Values estimated by a neural network for possibly hypothetical materials (not calculations).

[ML-r²SCAN+rVV10] Ba7F2Cl12 in P-6, #174: hole mass = 7.1 m_e
[ML-DFT (r2SCAN)] Ra2Mg(LuO3)2 in P-1: hole mass = 2.08 m_e
[ML-DFT (r2SCAN)] Ba2CaWN4 in Pmn2_1, #31: hole mass = 2.02 m_e
[ML-r²SCAN+rVV10] Ba3Sr3Ga2Te4Se4Br2 in P1, #1: hole mass = 0.96 m_e
[ML-DFT (r2SCAN)] NaCa4B3N6 in Im-3m, #229: hole mass = 0.92 m_e
[ML-r²SCAN+U+rVV10] β-NiB4O7: hole mass = 4.0 m_e
[ML-r²SCAN+U] LaSbO4 in Cmcm, #63: hole mass = 2.43 m_e
[ML-DFT (r2SCAN)] Rb3BiCd2O6 in C2/m, #12: hole mass = 4.2 m_e
[ML-r²SCAN+rVV10] FrBeF3 in Pnma, #62: hole mass = 15.1 m_e
[ML-DFT (r2SCAN)] YIr2P2 in P3_221, #154: hole mass = 1.40 m_e
[ML-DFT (r2SCAN)] LaWSbO6 in P2_12_12_1, #19: hole mass = 6.1 m_e
[ML-r²SCAN+rVV10] Fr2K9NaCa2Cl16 in P-1: hole mass = 8.6 m_e
[ML-r²SCAN+U] Sr2CoSeO6 in C2/m: hole mass = 3.15 m_e
[ML-r²SCAN+U] RbMgMoF6 in Imma, #74: hole mass = 8.4 m_e
[ML-DFT (r2SCAN)] Pb2TiSnO6 in R3, #146: hole mass = 1.16 m_e
[ML-r²SCAN+U] AsV5O10 in P-42m, #111: hole mass = 7.8 m_e
[ML-r²SCAN+U] ZrMn2Fe4Bi4O16 in Imma: hole mass = 5.1 m_e
[ML-HSE06 with spin-orbit coupling where it matters, averaged at 300 K, over all directions] Y4Sc2Ni3S9 in P2, #3: mean hole mass in HSE06 = 0.86 mₑ
[ML-DFT (r2SCAN)] Al4Ho2O9 in Pbam, #55: hole mass = 5.6 m_e
[ML-r²SCAN+U] Sr4AlMoO8 in P2_1/m, #11: hole mass = 6.9 m_e
[ML-r²SCAN+rVV10] KCs2Mg2H7 in P-4, #81: hole mass = 1.68 m_e
[ML-DFT (r2SCAN)] K4I2O9 in P63/mmc: hole mass = 9.4 m_e
[ML-DFT (r2SCAN)] La3BiSe6 in Fm-3m, #225: hole mass = 1.14 m_e
[ML-r²SCAN+rVV10] AgHg2Cl5 in Cmcm, #63: hole mass = 1.87 m_e
[ML-DFT (r2SCAN)] CaB4Se7 in Pmn2_1, #31: hole mass = 1.35 m_e
[ML-r²SCAN+rVV10] FeIrPTe4·6H2O in Pmn2_1, #31: hole mass = 4.7 m_e
[ML-r²SCAN+U] YPuO3 in Pnma, #62: hole mass = 12.5 m_e
[ML-DFT (r2SCAN)] AcAl2B3H18 in P2_1, #4: hole mass = 3.6 m_e
[ML-DFT (r2SCAN)] Am3AlO6 in Cmc21: hole mass = 7.1 m_e
[ML-DFT (r2SCAN)] CsFrHg2F8 in I-4, #82: hole mass = 15.1 m_e
[ML-DFT (r2SCAN)] Ca3HgF8 in P-3: hole mass = 6.7 m_e
[ML-DFT (r2SCAN)] Si15As16P2S15 in P1: hole mass = 1.54 m_e